Crystal  Symmetry  Case  Theory  ΔH<sub>sol</sub> (elemental solute reference) [eV]
Nb  Im-3m  dilute As solute  ML-DFT (r2SCAN)  -1.24
Zr  Im-3m  single copper impurity atom  ML-DFT (r2SCAN)  0.41